Q: What does ML-r2SCAN+rVV10 give for Mg2STe2Zn (Cmc21)?
A: The Young's modulus is 48.6 GPa.

Q: What does ML-r²SCAN give for Ag2GaTe8 (C2/m)?
A: The Young's modulus is 35.7 GPa.

Q: What does ML-r²SCAN give for AlFe2Ta (P4/mmm)?
A: The Young's modulus is 337 GPa.

Task: estimate the ML-r²SCAN result for FePRhRu (R3m).
Answer: Young's modulus 223 GPa

Q: What does ML-r²SCAN give for ZnLa2O4 (Fddd)?
A: The Young's modulus is 98 GPa.

Task: estimate the ML-r²SCAN result for FeHfP2 (R-3m).
Answer: Young's modulus 197 GPa

Q: What does ML-r²SCAN give for ZrPt4In2 (P42/mnm)?
A: The Young's modulus is 126 GPa.

Task: estimate the ML-r2SCAN+rVV10 result for Ga2MgS2Se2 (R-3m).
Answer: Young's modulus 57 GPa

Q: What does ML-r²SCAN give for NaO6Ta3 (P-62m)?
A: The Young's modulus is 246 GPa.

Task: estimate the ML-r²SCAN result for Al5GaIr6 (Cc).
Answer: Young's modulus 297 GPa

Task: estimate the ML-r²SCAN result for Ca2GeScSi3Sr (P63/mmc).
Answer: Young's modulus 104 GPa

Q: What does ML-r2SCAN+rVV10 give for BaIr4Sb12 (Im-3)?
A: The Young's modulus is 154 GPa.

Task: estimate the ML-r²SCAN result for GeS2Te4 (Cmcm).
Answer: Young's modulus 23.5 GPa

Task: estimate the ML-r²SCAN result for Mn5Co35Si8 (R32).
Answer: Young's modulus 245 GPa

Q: What does ML-r²SCAN give for BaRu3SbSc4 (P4/nmm)?
A: The Young's modulus is 82 GPa.

Q: What does ML-r²SCAN give for EuAl2Hf (Pnma)?
A: The Young's modulus is 117 GPa.

Task: estimate the ML-r²SCAN result for Sc3Hf2Te3 (P63/mcm).
Answer: Young's modulus 104 GPa

Task: estimate the ML-r²SCAN result for AgLu2Ni (Pbcn).
Answer: Young's modulus 80 GPa

Q: What does ML-PBEsol give for PY (Fm-3m)?
A: The Young's modulus is 156 GPa.

Task: estimate the ML-r²SCAN result for Co2Si2Sr3 (F222).
Answer: Young's modulus 59 GPa

Task: estimate the ML-r²SCAN result for BPd8Ta3Tl (P31m).
Answer: Young's modulus 138 GPa

Q: What does ML-r2SCAN+rVV10 give for BO6SbTe (P3)?
A: The Young's modulus is 107 GPa.

Task: estimate the ML-r²SCAN result for AlCo2Fe4Ga6 (Immm).
Answer: Young's modulus 182 GPa

Q: What does ML-r2SCAN+U give for SrMoNiO6 (C2/c)?
A: The Young's modulus is 116 GPa.